Rough figures, taken from calculations and perturbed at random

When the O_N-C_B complex in c-BN is calculated with approximate HSE06, the complex binding energy (energy released on pairing) for C_B′ + O_N× -> (C_B-O_N)′ is 2.26 eV.
We ran approximate HSE06 on the Zr_Al-Hf_Al complex in w-AlN (remark: at or just beyond a band edge in HSE06) and found that its (-/2-) charge transition level above the VBM is 5.01 eV.
We ran approximate HSE06 on F on O's site next to interstitial H in Si2N2O (space group Cmc21) (remark: the host may rearrange around F_O–H_i(0)) and found that its complex binding energy (energy released on pairing) for F_O• + Hᵢ′ -> (F_O-Hᵢ)× is 2.71 eV.
We ran approximate HSE06 on the Ti_Zr-Ga_Zr complex in monoclinic ZrO₂ and found that its (0/-) charge transition level above the VBM is 1.02 eV.
We ran approximate HSE06 on F on O's site next to Sc on Mg's site in MgO (space group Fm-3m) and found that its (+/0) charge transition level above the VBM is 6.6 eV.
We ran approximate HSE06 on the O_P-N_P complex in zinc-blende GaP (space group F4̄3m, No. 216) and found that its complex binding energy (energy released on pairing) for N_P× + O_P′ -> (N_P-O_P)′ is 0.61 eV.
We ran approximate r2SCAN on Niᵢ migration in α-quartz GeO₂ (space group P3₁21, No. 152) (charge state +2, unpaired electrons: 2) and found that its migration energy along [0 0 1] is 0.12 eV.
We ran approximate HSE06 on the N_Si-Au_Si complex in Si-I and found that its complex binding energy (energy released on pairing) for Au_Si× + N_Si× -> (Au_Si-N_Si)× is 1.67 eV.
When the Vac_W-Re_W complex in 2H-WSe₂ is calculated with approximate HSE06 (remark: the donor level of Re_W is probably too deep), the complex binding energy (energy released on pairing) for Re_W• + Vac_W′′ -> (Re_W-Vac_W)′ is 1.02 eV.
When Ge migration by the vacancy mechanism in SiC (space group F-43m) (3C, on Si's site, paired with a vacancy of Si, charge 0, unpaired electrons: 2) is calculated with approximate r2SCAN, the E_m (3D) is 5.22 eV.
When vacancy-assisted diffusion of substitutional Zr on In sites in bixbyite In₂O₃ (space group Ia3̄, No. 206) (charge state -2) is calculated with approximate r2SCAN, the E_m (3D) is 2.82 eV.
We ran approximate r2SCAN on Hᵢ migration in zinc-blende CdTe (space group F4̄3m, No. 216) (charge state -1) and found that its E_m (3D) is 0.68 eV.
When the Vac_Y-Vac_O complex in C-type Y₂O₃ is calculated with approximate HSE06 (remark: the host may rearrange around v_O–v_Y(+2)), the complex binding energy (energy released on pairing) for Vac_O•• + Vac_Y× -> (Vac_O-Vac_Y)•• is 1.35 eV.
We ran approximate HSE06 on O on F's site next to interstitial F in CaF2 (space group Fm-3m) (remark: the host may rearrange around O_F(+1)) and found that its complex binding energy (energy released on pairing) for O_F• + Fᵢ′ -> (O_F-Fᵢ)× is 1.71 eV.
We ran approximate HSE06 on C on Ga's site next to Fe on Ga's site in wurtzite GaN (space group P63mc) and found that its complex binding energy (energy released on pairing) for neutral defects is 1.18 eV.
We ran approximate HSE06 on the Oᵢ-Oᵢ complex in beta-Si₃N₄ (space group P6₃/m, No. 176) (remark: O_i–O_i can rearrange into a lower defect) and found that its (-/2-) charge transition level above the VBM is 2.36 eV.